ML estimates (not simulated directly)

When C6 Cd1 Ga3 K1 N6 (space group P312) is calculated with ML-r2SCAN, the predicted lowest direct energy gap with spin–orbit effects is 2.54 eV.

We ran ML-GW (G0W0 from r2SCAN) on Zn4P6SN12 (space group I222) and found that its predicted lowest direct energy gap with spin–orbit effects is 6.16 eV.

We ran ML-HSE06 on O9 P2 Se1 Zr1 (space group Pbcm) and found that its predicted lowest direct energy gap with spin–orbit effects is 5.37 eV.

When SrHI2 (space group C2/m) is calculated with ML-r2SCAN+rVV10, the predicted lowest direct energy gap with spin–orbit effects is 4.34 eV.

When Cl2 Sn2 Te1 (space group R-3m) is calculated with ML-HSE06, the predicted lowest direct energy gap with spin–orbit effects is 1.61 eV.

We ran ML-r2SCAN+rVV10 on F10 I6 Tl6 Zn5 (space group C2/m) and found that its predicted lowest direct energy gap with spin–orbit effects is 2.84 eV.

When the yttrium gold antimonide Y2Au2Sb3 (space group C2/m) is calculated with ML-r2SCAN+rVV10, the predicted lowest direct energy gap with spin–orbit effects is 0.40 eV.

We ran ML-r2SCAN+rVV10 on the rubidium lithium beryllium iodide RbLiBeI4 (space group P21/m) and found that its predicted lowest direct energy gap with spin–orbit effects is 4.31 eV.

We ran ML-HSE06 on the sodium calcium iodide Na6CaI8 (space group Fm-3m) and found that its predicted lowest direct energy gap with spin–orbit effects is 4.62 eV.

When the calcium zirconium tungsten oxide CaZr2WO8 (space group C2/m) is calculated with ML-HSE06, the predicted lowest direct energy gap with spin–orbit effects is 3.80 eV.

When the cesium rubidium gold chloride CsRbAuCl (space group R3m) is calculated with ML-HSE06, the predicted lowest direct energy gap with spin–orbit effects is 3.55 eV.

When Ga1 La1 O2 Te1 (space group I4mm) is calculated with ML-r2SCAN, the predicted lowest direct energy gap with spin–orbit effects is 1.13 eV.